# A fitted model's guesses

Lu(SeO3)F [P21/m], F-on-O antisite by ML-DD-RSH-CAM (remark: further charges may be stable) → transition level above valence band (0/-1) 4.63 eV
Na6Cd2O2(O2)3 [P3m1], N at the O position by ML-r2SCAN with HSE06 band edges (remark: further charges may be stable) → transition level above valence band (0/-1) 2.32 eV